Machine-learning estimates, not calculations

{"compound": "monoclinic Ga2O3", "system": "single H interstitial and As occupying one O site on neighbouring sites", "method": "ML-HSE06", "remark": "shallow levels aren't counted", "+6/+4 level relative to the VBM [eV]": 0.77}
{"compound": "hexagonal GaN", "system": "single C interstitial and an extra F atom between lattice sites on neighbouring sites", "method": "surrogate HSE06", "binding energy of the complex formed via C_i(+2) + F_i(-1) → C_i–F_i(+1) [eV]": 2.28}
{"compound": "3C-SiC", "system": "Ge on Si's site next to Pd on C's site", "method": "estimated HSE06", "remark": "shallow levels aren't counted", "CBM-referenced depth of ε(+1/0) [eV]": 1}
{"compound": "α-Al2O3", "space_group": "R-3c", "system": "interstitial Mn next to the O vacancy", "method": "surrogate HSE06", "binding energy (positive if they attract) (Fermi level at mid-gap) [eV]": 1.86}
{"compound": "AlN", "space_group": "P63mc", "system": "vacancy-mediated O_N (V_N partner) [+4], wurtzite", "method": "ML-r2SCAN", "diffusion barrier [eV]": 2.65}
{"compound": "monoclinic ZrO2", "space_group": "P21/c", "system": "nearest-neighbor pair of Se replacing an O atom and Ca on the Zr site", "method": "ML-estimated HSE06", "defect-pair binding energy for Ca_Zr(0) + Se_O(+2) → Ca_Zr–Se_O(+2) [eV]": 2.02}
{"compound": "HfO2", "space_group": "P21/c", "system": "interstitially diffusing Cu carrying total charge 0, monoclinic", "method": "ML-predicted r2SCAN", "migration barrier [eV]": 1.92}
{"compound": "α-quartz SiO2", "system": "Sr replacing a Si atom next to Zr substituting for Si", "method": "estimated HSE06", "binding energy for Sr_Si(+1) + Zr_Si(0) → Sr_Si–Zr_Si(+1) [eV]": 0.79}